Estimated by a model fitted to DFT

P4/nmm InBi(001) on C2/m Nb2Se(001) by surrogate r²SCAN+rVV10 => work of separation 0.6 J/m²
tetragonal TiAl3(112)/rhombohedral CuRhO2(10-11) interface by surrogate r²SCAN+rVV10 (remark: this method failed a lab check: work of separation) => work of separation 3.46 J/m²
TiAl(101) on CoSi(001) (FeSi structure) by surrogate r²SCAN+rVV10 (remark: this method has passed no lab check, and failed one on pairs that react) => work of separation 3.74 J/m²
orthorhombic VB(010)/tetragonal Mo2N(100) interface by surrogate r²SCAN+rVV10 => work of separation 4.98 J/m²
P21/c MoO2(010) on P63/mmc V2AlC(0001) by surrogate r²SCAN+rVV10 => work of separation 4.38 J/m²
orthorhombic Pd2B(010)/tetragonal PdHg(110) interface by surrogate r²SCAN+rVV10 => work of separation 2.26 J/m²
tetragonal Bi2O2Se(112)/rhombohedral AgScO2(0001) interface by surrogate r²SCAN+rVV10 => work of separation 1.55 J/m²
tetragonal MnGa(001)/cubic CoAl(110) interface by surrogate r²SCAN+rVV10 => work of separation 4.04 J/m²
body-centered cubic V(110)/orthorhombic perovskite GdGaO3(100) interface by surrogate r²SCAN+rVV10 (remark: this method failed a lab check: work of separation) => work of separation 3.14 J/m²
hexagonal PdTe(0001)/monoclinic HfSe3(001) interface by surrogate r²SCAN+rVV10 (remark: this method failed a lab check: work of separation) => work of separation 0.71 J/m²
P63/mmc Ti(0001) on Cmc21 MoP2(010) by surrogate r²SCAN+rVV10 => work of separation 4.61 J/m²
B35 CoSn(0001)/trigonal TiTe2(0001) interface by surrogate r²SCAN+rVV10 => work of separation 0.91 J/m²
orthorhombic MoP2(021)/rhombohedral Ca2PI(10-14) interface by surrogate r²SCAN+rVV10 (remark: this method failed a lab check: work of separation) => work of separation 0.79 J/m²
tetragonal Ti5Se4(110)/tetragonal ZrH2(101) interface by surrogate r²SCAN+rVV10 => work of separation 1.23 J/m²
orthorhombic Ru5Si3(010)/cubic Si(110) interface by surrogate r²SCAN+rVV10 (remark: this method failed a lab check: work of separation) => work of separation 3.92 J/m²
tetragonal MoO2(100)/orthorhombic PtGe(001) interface by surrogate r²SCAN+rVV10 => work of separation 0.89 J/m²
Pm-3m ScRh3(100) on Im-3m K(100) by surrogate r²SCAN+rVV10 => work of separation 1.47 J/m²
C(0001) (graphite type) covered by Ta(110) by surrogate r²SCAN+rVV10 (remark: this method failed its lab check) => work of separation 1.18 J/m²
ζ-Fe2N-type W2C(010)/tetragonal Cu2ZnSiTe4(110) interface by surrogate r²SCAN+rVV10 (remark: this method failed a lab check: work of separation) => work of separation 1.89 J/m²
MgCu2-type YNi2(100)/bct In(001) interface by surrogate r²SCAN+rVV10 => work of separation 2.48 J/m²
tetragonal SnO2(100)/half-Heusler ThNiSn(110) interface by surrogate r²SCAN+rVV10 => work of separation 2.73 J/m²
cubic Si(111)/cubic ZnS(111)A interface by surrogate r²SCAN+rVV10 => work of separation 1.47 J/m²
cubic YMg(100)/rhombohedral perovskite LaCuO3(10-14) interface by surrogate r²SCAN+rVV10 => work of separation 6.69 J/m²
tetragonal PbClF(001)/tetragonal CdSnP2(100) interface by surrogate r²SCAN+rVV10 => work of separation 0.46 J/m²